Surrogate-model predictions

monoclinic HZO (HfZrO4) (Pc), cobalt–barium complex (Co_i–Ba_Hf), an ordered alloy by ML-predicted HSE06 hybrid DFT → association energy for (Ba_Hf–Co_i)^3+ formed from Ba_Hf^0 + Co_i^3+ (positive = bound) 0.55 eV
zinc-blende gallium arsenide, chlorine–zinc complex (Cl_i–Zn_Ga) by surrogate HSE06 hybrid DFT → association energy for p-type limit, EF = Ev (positive = bound) 0.62 eV
alpha-alumina, niobium–beryllium complex (Nb_Al–Be_Al) by estimated HSE06 hybrid DFT → association energy for EF = Ev + Eg/2 (positive = bound) 0.98 eV
zircon-type hafnium silicate, aluminum–silver complex (Al_Si–Ag_Si) by ML-predicted HSE06 hybrid DFT → association energy for neutral pair from neutral constituents (positive = bound) 0.66 eV
CuAu-I ordered InGaAs2 (P-4m2), sodium–beryllium complex (Na_Ga–Be_Ga), an ordered alloy by ML-estimated HSE06 hybrid DFT → association energy for (Be_Ga–Na_Ga)^0 formed from Be_Ga^- + Na_Ga^0 + h⁺ (positive = bound) 0.37 eV
monoclinic gallium oxide, niobium–carbon complex (Nb_Ga–C_O) by ML-HSE06 hybrid DFT → association energy for neutral pair from neutral constituents (positive = bound) 1.51 eV
BN (F-43m), Mg on B's site next to Se on N's site by ML-predicted HSE06 hybrid DFT → association energy for (Mg_B–Se_N)^0 formed from Mg_B^- + Se_N^+ (positive = bound) 0.75 eV
α-quartz silica (P3221), fluorine–copper complex (F_i–Cu_Si) by ML-estimated HSE06 hybrid DFT → association energy for (Cu_Si–F_i)^- formed from Cu_Si^- + F_i^0 (positive = bound) 1.48 eV